# ML estimates for known or invented materials

[ML-DFT (r2SCAN)] crystalline Mo3Ti gate on HfO2, with 4.5 O/nm² at the interface (remark: a learned potential made the glass): unrelaxed work of separation = 3.0 J/m2
[ML-DFT (r2SCAN)] Pt3Ag gate on HfO2 (remark: a learned potential made the glass): unrelaxed work of separation = 1.3 J/m2
[ML-DFT (r2SCAN)] crystalline Ru3Rh gate on Al2O3, with 4.5 O/nm² at the interface (remark: a learned potential made the glass): unrelaxed work of separation = 1.4 J/m2
[ML-DFT (r2SCAN)] CdHf gate on HfSiO4 (remark: a learned potential made the glass): unrelaxed work of separation = 0.9 J/m2
[ML-DFT (r2SCAN)] largely disordered HfPt gate on Al2O3 (remark: a learned potential made the glass): unrelaxed work of separation = 3.8 J/m2
[ML-DFT (r2SCAN)] crystalline PtMo gate on HfSiO4, with 7 O/nm² at the interface (remark: a learned potential made the glass): unrelaxed work of separation = 1.4 J/m2
[ML-DFT (r2SCAN)] largely disordered Tl3Mg gate on HfSiO4 (remark: a learned potential made the glass): unrelaxed work of separation = 0.8 J/m2
[ML-DFT (r2SCAN)] PtSi gate on ZrO2 (remark: a learned potential made the glass): unrelaxed work of separation = 1.9 J/m2